* film of Y3Au2 on GaP(001): ML-r²SCAN with HSE06 band edges (remark: this method failed a lab check) electron barrier 0.83 eV
* AuCu on diamond(110): ML-r²SCAN with HSE06 band edges (remark: this method failed a lab check) electron barrier 3.93 eV
* film of TaNi2Ga on AlN(0001): ML-r²SCAN with HSE06 band edges (remark: this method failed a lab check) electron barrier 2.29 eV
* film of TaRu on 3C-SiC(110): ML-r²SCAN with HSE06 band edges (remark: this method failed a lab check) electron barrier 0.61 eV
* ScAs on Si(001), with segregated Mg: ML-r²SCAN with HSE06 band edges (remark: this method failed a lab check) electron barrier 0.29 eV
* film of VIr3 on Si(110): ML-r²SCAN with HSE06 band edges (remark: this method failed a lab check) electron barrier 0.67 eV
* film of MoIr3 on β-Ga2O3(100): ML-r²SCAN with HSE06 band edges (remark: this method failed a lab check) electron barrier 0.71 eV
* RhSb on GaN(000-1): ML-r²SCAN with HSE06 band edges (remark: this method failed a lab check) electron barrier 1.66 eV
* film of VPd2 on Ge(110): ML-r²SCAN with HSE06 band edges (remark: this method failed a lab check) electron barrier 0.63 eV
* film of ScNi5 on β-Ga2O3(-201): ML-r²SCAN with HSE06 band edges (remark: this method failed a lab check) electron barrier -0.08 eV
* film of Ti2Ga on Si(111), with Pt segregated at the interface: ML-r²SCAN with HSE06 band edges (remark: this method failed a lab check) electron barrier 0.43 eV
* film of YGe on ZnS(001): ML-r²SCAN with HSE06 band edges (remark: this method failed a lab check) electron barrier 0.86 eV